Surrogate-model predictions

orthorhombic RuB2(110) on a face-centered cubic Rh(100) substrate was studied in ML-predicted r2SCAN+rVV10, where its interface separation energy equals 4.9 J m-2. Within ML-predicted r2SCAN+rVV10, cubic CrN(100) on an orthorhombic SrZrO3(010) substrate is found to have an interface separation energy of 2.6 J m-2. α-Tl(10-10) on an oP10-CrB4(101) substrate was studied in ML-predicted r2SCAN+rVV10, where its interface separation energy equals 1.5 J m-2. tetragonal Sn(101) on an orthorhombic RuB2(100) substrate was studied in ML-predicted r2SCAN+rVV10, where its interface separation energy equals 1.9 J m-2. rhombohedral Pd20Te7(01-12) on a tetragonal K2HgO2(001) substrate was studied in ML-predicted r2SCAN+rVV10 (remark: this method failed a lab check: work of separation), where its interface separation energy equals 0.5 J m-2. P-3m1 Ti2O(10-10) on Pnma SrZnO2(001) was studied in ML-predicted r2SCAN+rVV10 (remark: this method failed a lab check: work of separation), where its interface separation energy equals 4 J m-2. B2 HoHg(110) on a tetragonal GeO2(100) substrate was studied in ML-predicted r2SCAN+rVV10 (remark: this method failed a lab check: work of separation), where its interface separation energy equals 2.9 J m-2. cubic PdCu3(110) on a CsCl-type YAg(110) substrate was studied in ML-predicted r2SCAN+rVV10, where its interface separation energy equals 3.6 J m-2. Cmcm Zr3AlN(021) on Pm-3n Mo3Si(100) was studied in ML-predicted r2SCAN+rVV10, where its interface separation energy equals 4 J m-2. Within ML-predicted r2SCAN+rVV10, orthorhombic PdGe(011) on a face-centered cubic Pd(100) substrate is found to have an interface separation energy of 3.4 J m-2. Within ML-predicted r2SCAN+rVV10, orthorhombic ZrGe2(010) on a hexagonal BaAg5(10-10) substrate is found to have an interface separation energy of 1.8 J m-2. Within ML-predicted r2SCAN+rVV10, monoclinic Ni5Ge3(100) on a rhombohedral CuAlO2(11-20) substrate (remark: this method failed a lab check: work of separation) is found to have an interface separation energy of 1.5 J m-2. Within ML-predicted r2SCAN+rVV10, tetragonal TiAl(001) on a trigonal SrZn2P2(0001) substrate (remark: this method failed a lab check: work of separation) is found to have an interface separation energy of 2.8 J m-2. Within ML-predicted r2SCAN+rVV10, β-DyH2(110) on a triclinic In4Sn3O12(001) substrate (remark: this method failed a lab check: work of separation) is found to have an interface separation energy of 2.6 J m-2. Pa-3 MgTe2(100) on R-3m SrZrN2(10-14) was studied in ML-predicted r2SCAN+rVV10, where its interface separation energy equals 0.7 J m-2. Within ML-predicted r2SCAN+rVV10, Sr(111) on TaN(11−20) (ε-TaN structure) (remark: this method has passed no lab check, and failed one on pairs that react) is found to have a work of interfacial separation per unit area of 1.9 J m-2.